{"formula": "ZnAg2GeSe2S2", "sg": "Fmm2", "xc": "ML-r2SCAN+rVV10 shifted to the HSE06 gap", "estimated blueshift of the absorption onset from the bandgap [eV]": 0.094}
{"formula": "tin ditelluride (SnTe2)", "sg": "P-62m", "xc": "ML-r2SCAN+rVV10", "cohesive energy [eV/atom]": 2.87}
{"formula": "Mg2Co9As", "sg": "I4mm", "xc": "ML-r2SCAN", "ε″ (interband, 1 eV)": 46.0}
{"formula": "MoCoF6", "sg": "R-3", "xc": "ML-r2SCAN+U", "vibrational free energy F_vib at T = 200 K [meV/atom]": 38.5}
{"formula": "RbK2Bi2InS6", "sg": "P-3m1", "xc": "ML-HSE06", "estimated minimum vertical gap between the valence and conduction bands [eV]": 2.42}
{"formula": "Rb3CeU2Zn3Te9", "sg": "P212121", "xc": "ML-r2SCAN+rVV10 shifted to the HSE06 gap", "refractive index nc at 589 nm": 2.76}
{"formula": "MgBaSi2", "sg": "Pnma", "xc": "ML-r2SCAN", "vibrational free energy F_vib at T = 1000 K [meV/atom]": -360}
{"formula": "LiHf2P3O12", "sg": "R-3c", "xc": "ML-r2SCAN with spin–orbit coupling", "r2SCAN band gap with spin-orbit coupling [eV]": 5.55}